# Predictions of a model fitted to DFT (not calculations)

When In<sub>2</sub>VBr<sub>6</sub> (Immm, orthorhombic) is calculated with ML-r2SCAN+U+rVV10, the effective mass of holes in the c direction is 5.0 mₑ. When PbMnIrO<sub>6</sub> (P-31c, trigonal) is calculated with ML-r2SCAN+U, the effective mass of holes in the c direction is 1.27 mₑ. We ran ML-DFT (r2SCAN) on Sc<sub>2</sub>TiBe<sub>3</sub>HN<sub>5</sub> (P-3m1, trigonal) and found that its effective mass of holes in the c direction is 1.46 mₑ. When BAgPbF<sub>6</sub> (P4<sub>2</sub>nm, tetragonal) is calculated with ML-DFT (r2SCAN), the effective mass of holes in the c direction is 10.1 mₑ. We ran ML-r2SCAN+rVV10 on Rb2HfBrF5 (I4mm) and found that its effective mass of holes in the c direction is 6.1 mₑ. We ran ML-r2SCAN+rVV10 on SrLaCuTe<sub>3</sub> (Cmcm, orthorhombic) and found that its effective mass of holes in the c direction is 1.02 mₑ. We ran ML-DFT (r2SCAN) on SrO<sub>2</sub> (Pna2<sub>1</sub>, orthorhombic) and found that its effective mass of holes in the c direction is 4.5 mₑ. When KNaMnF<sub>6</sub> (P4<sub>2</sub>nm, tetragonal) is calculated with ML-DFT (r2SCAN), the effective mass of holes in the c direction is 18.7 mₑ. We ran ML-DFT (r2SCAN) on Ga<sub>5</sub>Sb<sub>2</sub>PS<sub>3</sub> (P-1, triclinic) and found that its effective mass of holes in the c direction is 0.74 mₑ. We ran ML-DFT (r2SCAN) on Mn<sub>3</sub>AgSbPd<sub>3</sub>F<sub>18</sub> (P2<sub>1</sub>, monoclinic) and found that its effective mass of holes in the c direction is 6.2 mₑ. When Cs<sub>6</sub>Mg<sub>3</sub>Ge<sub>2</sub>I<sub>10</sub>Cl<sub>6</sub> (C2, monoclinic) is calculated with ML-r2SCAN+rVV10, the effective mass of holes in the c direction is 2.74 mₑ. When K<sub>2</sub>Mg<sub>3</sub>TiP<sub>4</sub> (C222, orthorhombic) is calculated with ML-r2SCAN+rVV10, the effective mass of holes in the c direction is 0.78 mₑ. When Na2KAsBr6 (Pm) is calculated with ML-r2SCAN+rVV10, the effective mass of holes in the c direction is 4.8 mₑ. When Fe2TlAsBr6 (R3) is calculated with ML-r2SCAN+rVV10, the effective mass of holes in the c direction is 4.6 mₑ. We ran ML-DFT (r2SCAN) on Sr3Sc4O9 (R-3m) and found that its effective mass of holes in the c direction is 2.16 mₑ. We ran ML-DFT (r2SCAN) on K<sub>2</sub>Mg<sub>12</sub>SbO<sub>10</sub>F<sub>11</sub> (P-1, triclinic) and found that its effective mass of holes in the c direction is 14.5 mₑ. We ran ML-r2SCAN+rVV10 on Cs<sub>2</sub>SeS<sub>2</sub> (Ibam, orthorhombic) and found that its effective mass of holes in the c direction is 1.60 mₑ. We ran ML-DFT (r2SCAN) on RbUTaS6 (Imma) and found that its effective mass of holes in the c direction is 3.2 mₑ. We ran ML-DFT (r2SCAN) on La<sub>3</sub>UO<sub>6</sub>Br<sub>3</sub> (P6<sub>3</sub>/m, hexagonal) and found that its effective mass of holes in the c direction is 0.79 mₑ. We ran ML-r2SCAN+U on MgZnMnGeO<sub>6</sub> (Pban, orthorhombic) and found that its effective mass of holes in the c direction is 6.1 mₑ. We ran ML-r2SCAN+rVV10 on Sr<sub>4</sub>BeGeAs<sub>6</sub> (Pc, monoclinic) and found that its effective mass of holes in the c direction is 0.71 mₑ. When FeSrTe<sub>2</sub> (R-3m, rhombohedral) is calculated with ML-r2SCAN+rVV10, the effective mass of holes in the c direction is 1.97 mₑ. We ran ML-r2SCAN+rVV10 on InCrS<sub>3</sub> (P2<sub>1</sub>/m, monoclinic) and found that its effective mass of holes in the c direction is 1.53 mₑ. We ran ML-r2SCAN+rVV10 on RbAu<sub>3</sub>S<sub>2</sub> (P3, trigonal) and found that its effective mass of holes in the c direction is 1.30 mₑ. When BiMnBr<sub>3</sub> (R-3, rhombohedral) is calculated with ML-r2SCAN+rVV10, the effective mass of holes in the c direction is 4.5 mₑ. When Cs<sub>18</sub>Tl<sub>3</sub>Zn<sub>2</sub>FeF<sub>27</sub> (P-3m1, trigonal) is calculated with ML-DFT (r2SCAN), the effective mass of holes in the c direction is 20.9 mₑ. When GaTmP<sub>2</sub>S<sub>8</sub> (P222, orthorhombic) is calculated with ML-r2SCAN+rVV10, the effective mass of holes in the c direction is 2.82 mₑ. When SrCa<sub>2</sub>MoN<sub>4</sub> (Pmn2<sub>1</sub>, orthorhombic) is calculated with ML-DFT (r2SCAN), the effective mass of holes in the c direction is 4.2 mₑ. When RbGaTe2 (I4/mcm) is calculated with ML-r2SCAN+rVV10, the effective mass of holes in the c direction is 1.01 mₑ. We ran ML-r2SCAN+rVV10 on CdAlCl<sub>4</sub> (P-3, trigonal) and found that its effective mass of holes in the c direction is 5.9 mₑ. When Na<sub>2</sub>FCl (R-3m, rhombohedral) is calculated with ML-r2SCAN+rVV10, the effective mass of holes in the c direction is 7.1 mₑ. When Cs<sub>2</sub>OsBr<sub>4</sub>Cl<sub>2</sub> (I4/mmm, tetragonal) is calculated with ML-r2SCAN+rVV10, the effective mass of holes in the c direction is 2.72 mₑ.